Surrogate-model predictions

When Ta(110)/RuB2(110) (ruthenium diboride structure) is calculated with ML-estimated r²SCAN+rVV10 (remark: this method has passed no lab check, and failed one on pairs that react), the work of separation (WoS) is 5.42 J/m². We ran ML-estimated r²SCAN+rVV10 on Al(100)/CuS(0001) and found that its work of interfacial separation is 1.58 J/m². When R-3m Pt3Te4(0001) on R32 Ni3Se2(10-11) is calculated with ML-estimated r²SCAN+rVV10, the work of interfacial separation is 0.66 J/m². We ran ML-estimated r²SCAN+rVV10 on LaPd3(111)/Ir2Si(001) and found that its work of interfacial separation is 3.23 J/m². We ran ML-estimated r²SCAN+rVV10 on YPtSb(110)/SrBi2Ta2O9(100) and found that its work of interfacial separation is 1.51 J/m². When Y2C3(100)/ThRh3(100) is calculated with ML-estimated r²SCAN+rVV10, the work of interfacial separation is 3.97 J/m². When Zr2InN(10-10)/hexagonal NbN(10-10) is calculated with ML-estimated r²SCAN+rVV10, the work of interfacial separation is 1.82 J/m². When Ce(001) on RuO2(110) (rutile structure) is calculated with ML-estimated r²SCAN+rVV10 (remark: this method has passed no lab check, and failed one on pairs that react), the work of separation (WoS) is 5.4 J/m².